Rough figures, taken from calculations and perturbed at random.

The approximate HSE06 + spin-orbit coupling prediction for the hole barrier from the first layer into the second of the In₀.₁₈₇₅Ga₀.₈₁₂₅P–germanium heterointerface, coherently strained to (110)-oriented Ge is about -0.88 eV.
Q: What is the approximate HSE06 + spin-orbit coupling hole barrier from the first layer into the second for Si0.9375Ge0.0625/Si0.8125Ge0.1875 on Si0.75Ge0.25(001)? A: about -0.2 eV.
Density functional theory with approximate HSE06 + spin-orbit coupling puts the hole barrier from the first layer into the second for the In₀.₅Al₀.₅As₀.₈₇₅P₀.₁₂₅–In₀.₉₃₇₅Ga₀.₀₆₂₅P heterointerface, coherently strained to (001)-oriented InP at 0.19 eV.
Approximate HSE06 + spin-orbit coupling | the InAs₀.₃₇₅P₀.₆₂₅–In₀.₉₃₇₅Al₀.₀₆₂₅P heterointerface, coherently strained to (001)-oriented InP | hole barrier from the first layer into the second | 0.29 eV
With approximate HSE06 + spin-orbit coupling, the hole barrier from the first layer into the second for the Hg₀.₃₇₅Cd₀.₆₂₅Se₀.₅₆₂₅Te₀.₄₃₇₅–Zn₀.₄₃₇₅Cd₀.₀₆₂₅Mg₀.₅Te heterointerface, coherently strained to (001)-oriented CdTe is about 0.0 eV.
Note on the InAs₀.₇₅Sb₀.₂₅–AlAs₀.₄₃₇₅Sb₀.₅₆₂₅ heterointerface, coherently strained to (001)-oriented InAs: hole barrier from the first layer into the second with approximate HSE06 + spin-orbit coupling is 0.2 eV.
In the approximate dielectric-dependent hybrid + spin-orbit coupling description of the Ba₀.₅Sr₀.₅TiO₃–NaNb₀.₇₅Sb₀.₂₅O₃ heterointerface, coherently strained to (001)-oriented PbGeO₃, the hole barrier from the first layer into the second is 0.6 eV.
If you need the hole barrier from the first layer into the second for the AlAs₀.₁₂₅Sb₀.₈₇₅–Al₀.₅₆₂₅Ga₀.₄₃₇₅Sb heterointerface, coherently strained to (001)-oriented GaSb, approximate HSE06 + spin-orbit coupling gives about -0.22 eV.
In this work, the hole barrier from the first layer into the second for the InAs₀.₂₅P₀.₇₅–In₀.₈₁₂₅Ga₀.₁₈₇₅P heterointerface, coherently strained to (110)-oriented InP at the approximate HSE06 + spin-orbit coupling level is 0.1 eV.
We report the approximate HSE06 + spin-orbit coupling hole barrier from the first layer into the second for the ZnS₀.₂₅Se₀.₇₅–In₀.₂₅Al₀.₅Ga₀.₂₅P heterointerface, coherently strained to (110)-oriented GaAs₀.₆₂₅P₀.₃₇₅ as -0.4 eV.
Density functional theory with approximate HSE06 + spin-orbit coupling puts the hole barrier from the first layer into the second for the Al₀.₁₂₅Ga₀.₈₇₅As–germanium heterointerface, coherently strained to (110)-oriented Ge at about -0.60 eV.
